Estimated by a model fitted to DFT

In0.5Ga0.5As, with In and Ga in alternate (001) planes (the real alloy is mostly random), Ni interstitial beside La substituting for Ga | ML-HSE06 | complex binding energy, La_Ga(0) + Ni_i(+2) → La_Ga–Ni_i(+2): 0.14 eV
c-Si, B substituting for Si and Pd at a site normally held by Si on neighbouring sites | surrogate HSE06 | binding energy for all-neutral constituents: 0.8 eV
wurtzite GaN (P63mc), Cl atom at an interstitial site beside a V_Ga vacancy | ML-HSE06 | pair binding energy (v_Ga(-2) + Cl_i(+1) → v_Ga–Cl_i(-1)): 3.93 eV
rhombohedral LaAlO3, first-neighbour pair formed by In on the Al sublattice and one W atom in place of a host La atom | ML-estimated HSE06 | binding energy (positive if they attract) (In_Al(0) + W_La(+1) → In_Al–W_La(+1)): 0.25 eV
zinc-blende GaP, Se atom occupying a P site paired with a Mn atom at an interstitial site | ML-predicted HSE06 | binding energy (positive if they attract) (Se_P(+1) + Mn_i(-1) → Se_P–Mn_i(0)): 0.54 eV
wurtzite AlN (P63mc), Sr on the Al sublattice adjacent to the Mn-on-Al substitution | ML-estimated HSE06 | binding energy of the +1 complex: 0.99 eV
bixbyite Sc2O3, nearest-neighbor pair of F on the O site and C replacing an O atom | ML-HSE06 | binding energy for all-neutral constituents: 2.46 eV
germanium, Ge vacancy beside a Bi atom occupying a Ge site | surrogate HSE06 | binding energy for all-neutral constituents: 1.91 eV